Machine-learning estimates, not calculations

When Be on Hf's site next to interstitial H in monoclinic HfO2 (P21/c) is calculated with ML-HSE, the binding energy E<sub>b</sub> (Be<sub>Hf</sub>[0] + H<sub>i</sub>[+1] -> (Be<sub>Hf</sub>–H<sub>i</sub>)[+1], > 0 is attractive) is 1.01 eV. When a substitutional potassium impurity at the carbon site paired with a substitutional sulfur impurity at the carbon site in 3C-silicon carbide is calculated with surrogate HSE (remark: shallow levels aren't counted), the transition level ε(+1/+2) measured from the VBM is 0.61 eV. We ran estimated HSE on copper at an interstitial site paired with nitrogen at an interstitial site in diamond cubic silicon (remark: shallow levels aren't counted) and found that its transition level ε(0/+1) measured from the VBM is 0.14 eV. We ran ML-estimated HSE on a substitutional germanium impurity at the indium site paired with a substitutional hafnium impurity at the gallium site in monoclinic InGaZnO<sub>4</sub> (IGZO) (P2/m, monoclinic) (ordered alloy) and found that its binding energy E<sub>b</sub> (neutral pair from neutral constituents, > 0 is attractive) is -0.17 eV.